ML estimates for real and hypothetical materials

When the PtCu₂Sc₂Sr₃O₁₀(100) surface (C2/m) (from the bulk band edges) is calculated with ML-hybrid DFT (HSE06), the ionization potential (IP) is 4.81 eV. When the ordered Sn₀.₅Si₀.₅ZnN₂(010) surface (Pmn2₁) is calculated with ML-RPBE, the H adsorption energy (RPBE) is -0.30 eV. We ran ML-r2SCAN+rVV10 on Sb(0001) in contact with B-terminated ReB₂(0001) (remark: this method failed a lab check) and found that its work of separation W_sep is 0.50 J m-2. We ran ML-DFT (r2SCAN) on amorphous Cu27Zr32P21Mo20 (remark: a learned potential made the glass) and found that its density is 7.31 g/cm³.